Estimates, from a fitted model

For each compound: ML-estimated bandgap [electron-volts]; ML-estimated Young's modulus [gigapascals]; ML-estimated Debye temperature [K]; ML-estimated atomic volume [Å³ per atom]; ML-estimated static dielectric constant
In0.9Ga0.1As = 0.48, 73, 250, 27.3, 15.1
Ca2Bi1.6In0.4O5 = 3.28, 80, 300, 15.73, 22.0
Mg1.4Cd0.6Sn (Fm-3m) = 0.29, 60, 270, 25.3, 24.9
HoBiO3 = 2.92, 110, 290, 15.08, 32.1
Na2CdSi0.02Ge1.98S6 = 2.81, 33, 230, 24.0, 8.6
Ag3Nd2PS6 = 2.32, 62, 230, 21.7, 13.4
SbSeCl = 1.96, 29, 170, 26.8, 48.7
YCsTe2 (C2/c) = 2.39, 40, 160, 39.4, 10.7
N2H10AsO4F = 5.72, 26, 340, 8.94, 5.3
Ar0.99Se0.01 (Fm-3m) = 13.01, 3.8, 92, 39.0, 1.72
CsTb9(Hg2Te9)2 = 0.93, 42, 140, 33.6, 17.4
Ca3Si0.37Ge0.63O (Imma) = 0.81, 100, 430, 21.3, 28.5
Cu0.76Zn0.24Cr2S4 = 1.13, 100, 360, 17.37, 11.5
AgV2PS10 = 1.40, 28, 220, 22.2, 8.3
PtSrP3 = 0.72, 110, 320, 19.82, 16.8
Cu2.1Zn1.02Ge0.693Sn0.077Si0.2Se4 = 1.43, 73, 270, 21.7, 11.5
O4Sr2Zr = 5.24, 170, 490, 15.08, 26.5
Cd3Se2Br2 = 2.42, 31, 150, 28.3, 10.6
BiSCl0.03I0.97 = 1.59, 31, 140, 29.9, 44.3
K1.88Cs0.12Se = 2.09, 22, 190, 37.9, 6.1
ReF4 = 2.44, 47, 250, 13.35, 5.6
Ba0.2Sr1.8Ge = 0.84, 43, 210, 34.2, 25.7
Cs2TiBr4.8Cl1.2 (Fm-3m) = 1.79, 17, 130, 33.5, 7.8
Ru0.9Br0.1S2 = 1.28, 250, 500, 15.44, 15.7